Pt$_{2}$AgS$_{3}$ (Cmce) / ML-r2SCAN (remark: without LO-TO splitting) / highest-frequency Γ mode without LO–TO splitting: 398 cm⁻¹
NaLaPtO3 (C2/m) / ML-r2SCAN (remark: without LO-TO splitting) / highest-frequency Γ mode without LO–TO splitting: 654 cm⁻¹